Machine-learning estimates, not calculations

{"compound": "cubic CdS(100) deposited on OsP2(101)", "method": "ML-predicted r2SCAN+rVV10", "work of separation [J/m²]": 1.59}
{"compound": "R-3m MoB2(10-14) on I4/mmm Pt2Si(112)", "method": "ML-predicted r2SCAN+rVV10", "work of separation [J/m²]": 2.83}